Estimated by a model fitted to DFT

With ML-estimated r2SCAN+rVV10, we obtain for tetragonal Ba$_{2}$Nb$_{5}$O$_{9}$(001) on hexagonal YGa$_{2}$(10$\bar{1}$1) a work of separation of 1.5 J/m².